Estimated by a model fitted to DFT

estimated r2SCAN+rVV10 gives Fm-3m Pt(100) on Pm-3m MgAg(111) a work of separation W_sep of 3.95 J/m2. estimated r2SCAN+rVV10 predicts that Co2FeAl (111) on an Ir (111) substrate has a work of separation W_sep of 4.94 J/m2. estimated r2SCAN+rVV10 predicts that MnPt (110) on a W2B (101) substrate has a work of separation W_sep of 4.27 J/m2. estimated r2SCAN+rVV10 gives Y2BiO2 (101) on a FePt (101) substrate a work of separation W_sep of 1.48 J/m2. estimated r2SCAN+rVV10 predicts that CuAl2 (110) on a ZrSi (111) substrate has a work of separation W_sep of 2.22 J/m2. estimated r2SCAN+rVV10 predicts that Ir2P (100) on a ZrSe2 (0001) substrate (remark: this method failed a lab check: work of separation) has a work of separation W_sep of 1.63 J/m2. estimated r2SCAN+rVV10 gives Ge2ON2 (110) on a ZnGa2S4 (100) substrate a work of separation W_sep of 0.57 J/m2. estimated r2SCAN+rVV10 gives ThNi2 (10-10) on a Ti2N (110) substrate a work of separation W_sep of 5.21 J/m2. estimated r2SCAN+rVV10 gives P63/mmc Hf(10-11) on Pm-3m SrTl(110) a work of separation W_sep of 2.12 J/m2. estimated r2SCAN+rVV10 predicts that Pm-3m TiIr3(110) on Fd-3m YIr2(111) has a work of separation W_sep of 4.57 J/m2. estimated r2SCAN+rVV10 predicts that ZrGe (001) on a MgH2 (100) substrate (remark: this method failed a lab check: work of separation) has a work of separation W_sep of 1.19 J/m2. estimated r2SCAN+rVV10 gives Ru (0001) on a ZnSe (110) substrate (remark: this method failed a lab check: work of separation) a work of separation W_sep of 1.75 J/m2. estimated r2SCAN+rVV10 predicts that Cmcm TaB(001) on P4/mbm Nb3B2(110) has a work of separation W_sep of 5.96 J/m2. estimated r2SCAN+rVV10 gives Zr3Te (101) on a Ta4AlC3 (0001) substrate a work of separation W_sep of 3.32 J/m2. estimated r2SCAN+rVV10 predicts that Ho2O2Se (0001) on a SiO2 (100) [P41212] substrate has a work of separation W_sep of 2.49 J/m2. estimated r2SCAN+rVV10 predicts that Pm-3m TiIr3(110) on Cmcm Nb2B3(010) has a work of separation W_sep of 5.05 J/m2. estimated r2SCAN+rVV10 gives YH2 (110) on a NiSb (10-11) substrate a work of separation W_sep of 2.32 J/m2. estimated r2SCAN+rVV10 predicts that Fd-3m YIr2(111) on Fddd TiSi2(001) has a work of separation W_sep of 3.73 J/m2. estimated r2SCAN+rVV10 predicts that TaSb2 (001) on a Ga2AsP (001) [zincblende (100)] substrate (remark: this method failed a lab check: work of separation) has a work of separation W_sep of 2.01 J/m2. estimated r2SCAN+rVV10 predicts that the Mo-terminated rhombohedral MoB2-type MoB2 (0001)/Li (110) interface (remark: this method has passed no lab check, and failed one on pairs that react) has a work of separation W_sep of 2.08 J/m2. estimated r2SCAN+rVV10 predicts that Pm-3m FeCo(110) on P4/nmm PrOBr(001) (remark: this method failed a lab check: work of separation) has a work of separation W_sep of 0.53 J/m2. estimated r2SCAN+rVV10 gives CoB (001) on a Cu3PSe4 (110) substrate (remark: this method failed a lab check: work of separation) a work of separation W_sep of 2.14 J/m2. estimated r2SCAN+rVV10 predicts that Pd (111) on a Ru5Si3 (100) substrate has a work of separation W_sep of 4.21 J/m2. estimated r2SCAN+rVV10 predicts that P-4m2 InGaSb2(112) [zincblende (110)] on Fm-3m Mg2Ge(110) has a work of separation W_sep of 1.39 J/m2. estimated r2SCAN+rVV10 predicts that Mo (111) on a tetragonal YSi2 (101) substrate has a work of separation W_sep of 4.3 J/m2. estimated r2SCAN+rVV10 gives Fm-3m Li2Se(110) on I-42d AgAlSe2(101) a work of separation W_sep of 0.49 J/m2. estimated r2SCAN+rVV10 predicts that the Sn-terminated orthorhombic perovskite-type SrSnO3 (010)/Au (001) interface (remark: this method failed a lab check: a work of adhesion's change between two substrates) has a work of separation W_sep of 1.16 J/m2. estimated r2SCAN+rVV10 gives Pm-3m Fe4N(111) on P63mc BeO(0001)B (remark: this method failed a lab check: work of separation) a work of separation W_sep of 2.86 J/m2. estimated r2SCAN+rVV10 predicts that Pm-3m BaNbO3(110) on P-62m Pd2Ge(10-10) has a work of separation W_sep of 1.43 J/m2. estimated r2SCAN+rVV10 predicts that IrSi (010) on a Pb (110) substrate has a work of separation W_sep of 1.8 J/m2. estimated r2SCAN+rVV10 gives TaP (101) on a HfH2 (112) substrate a work of separation W_sep of 2.77 J/m2. estimated r2SCAN+rVV10 predicts that Cu6Sn5 (110) on a ScN (100) substrate (remark: this method failed a lab check: work of separation) has a work of separation W_sep of 1.44 J/m2.